# Properties predicted by machine learning for known or invented materials (not first-principles results)

With ML-r2SCAN+rVV10, we obtain for a film of CuPd(110) on RuSi(110) (remark: this method failed a lab check) an interfacial work of separation of 3.67 J/m².

Calculations on Pd(001) on Ni2B(101) (CuAl2 structure) with ML-r2SCAN+rVV10 (remark: this method failed a lab check) yield an interfacial work of separation of 4.10 J/m².

Calculations on Nb(110) on TaN(001) (rock salt structure) with ML-r2SCAN+rVV10 (remark: this method failed a lab check) yield an interfacial work of separation of 3.50 J/m².

Calculations on a film of Ga(010) on Ta-terminated Ta₂B(001) with ML-r2SCAN+rVV10 (remark: this method failed a lab check) yield an interfacial work of separation of 3.56 J/m².

Calculations on a film of Ta(110) on Mg-terminated KMgF₃(001) with ML-r2SCAN+rVV10 (remark: this method failed a lab check) yield an interfacial work of separation of 0.62 J/m².

Calculations on a film of Ag(001) on YAlO₃(001) with ML-r2SCAN+rVV10 (remark: this method failed a lab check) yield an interfacial work of separation of 0.90 J/m².

Calculations on a film of TiN(001) on polar orthorhombic hafnia-structured HfO₂(210) with ML-r2SCAN+rVV10 (remark: this method failed a lab check) yield an interfacial work of separation of 1.27 J/m².

Calculations on Cu3Au(111) on NaCl(110) (rock salt structure) with ML-r2SCAN+rVV10 (remark: this method failed a lab check) yield an interfacial work of separation of 0.51 J/m².

With ML-r2SCAN+rVV10, we obtain for Y(0001) on HfN(001) (rock salt structure) (remark: this method failed a lab check) an interfacial work of separation of 2.45 J/m².

With ML-r2SCAN+rVV10, we obtain for a film of CoAl(110) on Ni₂Si(101) (remark: this method failed a lab check) an interfacial work of separation of 3.87 J/m².

Calculations on a film of Pb(001) on graphite-structured C(0001) with ML-r2SCAN+rVV10 (remark: this method failed a lab check) yield an interfacial work of separation of 0.34 J/m².

With ML-r2SCAN+rVV10, we obtain for a film of Hf(0001) on C54-structured TiSi₂(111) (remark: this method failed a lab check) an interfacial work of separation of 3.86 J/m².